# Predictions of a model fitted to DFT for known or invented materials

Hg₀.₄₃₇₅Zn₀.₀₆₂₅Cd₀.₅Te/In₀.₅Al₀.₅Sb heterostructure, coherently strained to (001)-oriented GaSb by ML-HSE06 + SOC (remark: this method failed a lab check) => conduction-band offset (In₀.₅Al₀.₅Sb minus Hg₀.₄₃₇₅Zn₀.₀₆₂₅Cd₀.₅Te) 0.77 eV
CdS₀.₃₁₂₅Se₀.₆₈₇₅/CdSe heterostructure, coherently strained to (001)-oriented ZnTe by ML-HSE06 + SOC (remark: this method failed a lab check) => conduction-band offset (CdSe minus CdS₀.₃₁₂₅Se₀.₆₈₇₅) -0.04 eV
Ge₀.₉₃₇₅Sn₀.₀₆₂₅/In₀.₂₅Ga₀.₇₅As heterostructure, coherently strained to (001)-oriented GaAs by ML-HSE06 + SOC (remark: this method failed a lab check) => conduction-band offset (In₀.₂₅Ga₀.₇₅As minus Ge₀.₉₃₇₅Sn₀.₀₆₂₅) -0.15 eV
In₀.₉₃₇₅Ga₀.₀₆₂₅As/In₀.₁₂₅Ga₀.₈₇₅As₀.₆₈₇₅P₀.₃₁₂₅ heterostructure, coherently strained to (001)-oriented GaAs by ML-HSE06 + SOC (remark: this method failed a lab check) => conduction-band offset (In₀.₁₂₅Ga₀.₈₇₅As₀.₆₈₇₅P₀.₃₁₂₅ minus In₀.₉₃₇₅Ga₀.₀₆₂₅As) 0.63 eV
In0.6875Al0.3125As0.3125P0.6875/In0.5Ga0.5As0.6875P0.3125 on InP(001) by ML-HSE06 + SOC (remark: this method failed a lab check) => conduction-band offset (In₀.₅Ga₀.₅As₀.₆₈₇₅P₀.₃₁₂₅ minus In₀.₆₈₇₅Al₀.₃₁₂₅As₀.₃₁₂₅P₀.₆₈₇₅) -0.40 eV
Hg₀.₃₇₅Cd₀.₁₂₅Mg₀.₅S/Al₀.₆₈₇₅Ga₀.₃₁₂₅As heterostructure, coherently strained to (001)-oriented Al₀.₃₁₂₅Ga₀.₆₈₇₅As by ML-HSE06 + SOC (remark: this method failed a lab check) => conduction-band offset (Al₀.₆₈₇₅Ga₀.₃₁₂₅As minus Hg₀.₃₇₅Cd₀.₁₂₅Mg₀.₅S) 0.96 eV
InP/GaP heterostructure, coherently strained to (001)-oriented GaSb by ML-HSE06 + SOC (remark: this method failed a lab check) => conduction-band offset (GaP minus InP) -0.12 eV
GaAs₀.₅₆₂₅P₀.₄₃₇₅/GaAs₀.₆₂₅P₀.₃₇₅ heterostructure, coherently strained to (001)-oriented In₀.₁₈₇₅Al₀.₈₁₂₅P by ML-HSE06 + SOC (remark: this method failed a lab check) => conduction-band offset (GaAs₀.₆₂₅P₀.₃₇₅ minus GaAs₀.₅₆₂₅P₀.₄₃₇₅) -0.03 eV
In₀.₉₃₇₅Al₀.₀₆₂₅As₀.₇₅Sb₀.₂₅/In₀.₁₂₅Ga₀.₈₇₅As₀.₁₂₅Sb₀.₈₇₅ heterostructure, coherently strained to (110)-oriented AlSb by ML-HSE06 + SOC (remark: this method failed a lab check) => conduction-band offset (In₀.₁₂₅Ga₀.₈₇₅As₀.₁₂₅Sb₀.₈₇₅ minus In₀.₉₃₇₅Al₀.₀₆₂₅As₀.₇₅Sb₀.₂₅) 0.46 eV
In₀.₇₅Ga₀.₂₅As₀.₇₅Sb₀.₂₅/In₀.₅₆₂₅Al₀.₄₃₇₅As heterostructure, coherently strained to (001)-oriented GaSb by ML-HSE06 + SOC (remark: this method failed a lab check) => conduction-band offset (In₀.₅₆₂₅Al₀.₄₃₇₅As minus In₀.₇₅Ga₀.₂₅As₀.₇₅Sb₀.₂₅) 0.45 eV
Ge/Al₀.₁₂₅Ga₀.₈₇₅As₀.₈₇₅P₀.₁₂₅ heterostructure, coherently strained to (001)-oriented Si by ML-HSE06 + SOC (remark: this method failed a lab check) => conduction-band offset (Al₀.₁₂₅Ga₀.₈₇₅As₀.₈₇₅P₀.₁₂₅ minus Ge) 0.03 eV
In0.3125Ga0.6875As/AlSb on InP(001) by ML-HSE06 + SOC (remark: this method failed a lab check) => conduction-band offset (AlSb minus In₀.₃₁₂₅Ga₀.₆₈₇₅As) 0.82 eV
In0.75Ga0.25As0.75Sb0.25/In0.8125Al0.1875P on In0.75Al0.25As(001) by ML-HSE06 + SOC (remark: this method failed a lab check) => conduction-band offset (In₀.₈₁₂₅Al₀.₁₈₇₅P minus In₀.₇₅Ga₀.₂₅As₀.₇₅Sb₀.₂₅) 0.59 eV
In0.5Al0.3125Ga0.1875As/AlP on InP(001) by ML-HSE06 + SOC (remark: this method failed a lab check) => conduction-band offset (AlP minus In₀.₅Al₀.₃₁₂₅Ga₀.₁₈₇₅As) -0.05 eV
In₀.₅Ga₀.₅As₀.₀₆₂₅Sb₀.₉₃₇₅/GaP₀.₀₆₂₅Sb₀.₉₃₇₅ heterostructure, coherently strained to (001)-oriented InP by ML-HSE06 + SOC (remark: this method failed a lab check) => conduction-band offset (GaP₀.₀₆₂₅Sb₀.₉₃₇₅ minus In₀.₅Ga₀.₅As₀.₀₆₂₅Sb₀.₉₃₇₅) 0.27 eV
In₀.₂₅Al₀.₂₅Ga₀.₅As₀.₇₅P₀.₂₅/AlP₀.₉₃₇₅Sb₀.₀₆₂₅ heterostructure, coherently strained to (001)-oriented GaAs by ML-HSE06 + SOC (remark: this method failed a lab check) => conduction-band offset (AlP₀.₉₃₇₅Sb₀.₀₆₂₅ minus In₀.₂₅Al₀.₂₅Ga₀.₅As₀.₇₅P₀.₂₅) -0.47 eV